# Learned estimates of DFT results for possibly hypothetical materials (not first-principles results)

amorphous Si62Y29Ti9 oxynitride with 17% N
functional: an ML model of a learned potential
density: 3.40 g/cm³

PdPtSe₂(100) surface (P4₂/mmc, No. 131)
functional: ML-DFT-LDA
work function: 5.53 eV

monolayer InSe on 1T-TaSe2
functional: ML-r2SCAN+rVV10 with HSE06 band edges
remark: this method failed a lab check
electron barrier: 0.84 eV

CsCaPdF6 (P3m1)
functional: ML-r2SCAN meta-GGA
hole mass: 18.3 m_e

La₅Mg₆Al₉Cd₂ (I4̄2m, No. 121)
functional: ML-r2SCAN meta-GGA
bulk modulus: 57 GPa

Ni₅Pd₂Cu (P4/mmm, No. 123)
functional: ML-r2SCAN meta-GGA
predicted band gap: 0.00 eV

CsBa2Ni5 (Cmcm), (011) surface
functional: ML-r2SCAN meta-GGA
work function: 2.04 eV

K4Ru(NO2)6 (P-3m1)
functional: ML-r2SCAN meta-GGA
predicted band gap: 2.68 eV

CuPO₄ (C2/c, No. 15)
functional: ML-GGA-PBEsol
bulk modulus: 36.5 GPa

TbGeSe₃(112̄0) surface (R3̄, No. 148), from the bulk band edges
functional: ML-HSE06 hybrid DFT
remark: 4f levels left out
ionization potential: 6.31 eV

MgZnSn5Bi5Au8 (C2/m)
functional: ML-r2SCAN, quasi-harmonic to first order
mean linear thermal expansion at 300 K by r2SCAN: 16.4 10⁻⁶/K

glassy Te₄₃Se₃₁Si₂₀S₆
functional: ML-r2SCAN+D3
remark: a learned potential made the glass
formation energy: -0.15 eV/atom

amorphous Sb11Si3Se86
functional: ML-r2SCAN+D3
remark: a learned potential made the glass
formation energy: 0.00 eV/atom

MnRhPtAl (I4̄m2, No. 119)
functional: ML-r2SCAN meta-GGA
shear modulus: 90 GPa

glassy ZrO₂-MgO-TiO₂ (40 mol% MgO and 18 mol% TiO₂, balance ZrO₂)
functional: ML-r2SCAN+rVV10
remark: a learned potential made the glass
formation energy: -3.37 eV/atom

CuSe₂/3C-SiC(110) interface
functional: ML-r2SCAN with HSE06 band edges
remark: this method failed a lab check
electron barrier: 0.22 eV